# Neural-network predictions (not first-principles results)

When the interface between NbCrN and SiGe(110) is calculated with ML-r2SCAN with HSE06 band edges (remark: this method failed a lab check), the E_c − E_F at the interface is 0.65 eV.

When Ta2Ni on Si(110) is calculated with ML-r2SCAN with HSE06 band edges (remark: this method failed a lab check), the E_c − E_F at the interface is 0.49 eV.

We ran ML-r2SCAN with HSE06 band edges on the interface between ZrPd₃ and 4H-SiC(0001̄) (remark: this method failed a lab check) and found that its E_c − E_F at the interface is 1.22 eV.

When the interface between YCu₂ and InAlP₂(001) is calculated with ML-r2SCAN with HSE06 band edges (remark: this method failed a lab check), the E_c − E_F at the interface is 0.78 eV.